Estimated by a model fitted to DFT

* Pm-3n Nb3Ge(110) on Cmcm Pd3S(001): estimated r2SCAN+rVV10 work of separation 4.9 J/m²
* Be(0001)/LiRhO₂(0001) stack: estimated r2SCAN+rVV10 (remark: this method failed a lab check: work of separation) work of separation 0.8 J/m²
* SrPd₂(100)/MoSe₂(0001) stack: estimated r2SCAN+rVV10 (remark: this method failed a lab check: work of separation) work of separation 1.1 J/m²
* Fm-3m HoTe(100) on P63/mmc Mg(0001): estimated r2SCAN+rVV10 work of separation 0.9 J/m²
* P4/nmm Ba2OTe(001) on P63/mmc BN(0001): estimated r2SCAN+rVV10 work of separation 0.3 J/m²
* Al₃Sc(111)/VSi₂(0001) interface: estimated r2SCAN+rVV10 (remark: this method has passed no lab check, and failed one on pairs that react) work of separation 2.9 J/m²
* Ir(110)/Rh(111) stack: estimated r2SCAN+rVV10 work of separation 5 J/m²
* Nb₂Se₃(10-1)/WC(11-20) stack: estimated r2SCAN+rVV10 work of separation 1.8 J/m²